Estimated by a model fitted to DFT

Calculations on the 1NN complex of the Mg-on-Ga substitution with W on the Ga sublattice in zinc-blende GaP with ML-estimated HSE06 yield a binding energy (positive if they attract) (Fermi level at the conduction band's bottom) of -0.23 eV.